Machine-learning estimates, not calculations

When a BiOCl(001)/Sr2NI(10-11) stack is calculated with ML-estimated r2SCAN+rVV10, the work of separation is 0.3 J/m².
We ran ML-estimated r2SCAN+rVV10 on P63/mmc NiSb(0001) on Fd-3m Ag2MoO4(111) (remark: this method failed a lab check: work of separation) and found that its work of separation is 1.5 J/m².
We ran ML-estimated r2SCAN+rVV10 on a PdTe2(0001)/VB2(10-12) stack and found that its work of separation is 2.1 J/m².
We ran ML-estimated r2SCAN+rVV10 on Pnma PtSi(101) on R-3m KHoS2(0001) (remark: this method failed a lab check: work of separation) and found that its work of separation is 0.4 J/m².
We ran ML-estimated r2SCAN+rVV10 on an Ag3PO4(110)/Ge3N4(10-10) stack and found that its work of separation is 2 J/m².
We ran ML-estimated r2SCAN+rVV10 on a Zn(0001)/Mo5Si3(100) stack and found that its work of separation is 3.2 J/m².
We ran ML-estimated r2SCAN+rVV10 on a HfB2(10-11)/Nb4AlC3(0001) stack and found that its work of separation is 4.5 J/m².
We ran ML-estimated r2SCAN+rVV10 on a CsAuCl3(112)/La2Hf2O7(110) stack and found that its work of separation is 0.4 J/m².
We ran ML-estimated r2SCAN+rVV10 on a SmRh(100)/TaAs(101) stack and found that its work of separation is 3.8 J/m².
When a Ni3Se2(11-20)/trigonal SiO2(01-11) stack is calculated with ML-estimated r2SCAN+rVV10 (remark: this method failed a lab check: work of separation), the work of separation is 1.9 J/m².
We ran ML-estimated r2SCAN+rVV10 on a tetragonal MoO2(001)/Fe2B(001) stack and found that its work of separation is 3 J/m².
We ran ML-estimated r2SCAN+rVV10 on a NbP(001)/Ta(110) stack and found that its work of separation is 4.9 J/m².
We ran ML-estimated r2SCAN+rVV10 on I4/mmm HfH2(112) on Fm-3m La(100) and found that its work of separation is 2.1 J/m².
When a TiGe2(111)/ZrTe3(001) stack is calculated with ML-estimated r2SCAN+rVV10, the work of separation is 0.6 J/m².
We ran ML-estimated r2SCAN+rVV10 on a TiGa3(112)/LuIr2(110) stack and found that its work of separation is 3.9 J/m².
When a Sr2NBr(10-14)/GaS(0001) stack is calculated with ML-estimated r2SCAN+rVV10, the work of separation is 0.4 J/m².